* amorphous Te56B27Hf17 oxide: ML-r2SCAN+rVV10 (remark: a learned potential made the glass) elastic modulus 53 GPa
* amorphous Se₅₅Sb₁₇Te₁₅Ga₁₃: ML-r2SCAN+rVV10 (remark: a learned potential made the glass) elastic modulus 21.8 GPa